ML-r2SCAN gives F₆RuTl₃ (P1̄, triclinic) an estimated smallest valence-to-conduction band separation at the same k-point of 0.69 eV.
ML-HSE06 gives LiHTiO3 (P-1) an estimated smallest valence-to-conduction band separation at the same k-point of 5.17 eV.
ML-r²SCAN+rVV10 predicts that Au₂InKS₄ (I4̄2m, tetragonal) has an estimated smallest valence-to-conduction band separation at the same k-point of 0.72 eV.
ML-r²SCAN+U predicts that CsV(SeO4)2 (I41/a) has an estimated smallest valence-to-conduction band separation at the same k-point of 1.71 eV.
ML-r2SCAN gives Ba₂Li₃O₁₃SeVZr₄ (P1̄, triclinic) an estimated smallest valence-to-conduction band separation at the same k-point of 1.80 eV.
ML-r2SCAN gives CF₂O₃Sn₂ (Pbcn, orthorhombic) an estimated smallest valence-to-conduction band separation at the same k-point of 3.74 eV.
ML-HSE06 gives RbBaCl3 (R3c) an estimated smallest valence-to-conduction band separation at the same k-point of 6.61 eV.
ML-r²SCANh gives Ge₅O₁₄Sr₂Y₂ (P1, triclinic) an estimated smallest valence-to-conduction band separation at the same k-point of 4.16 eV.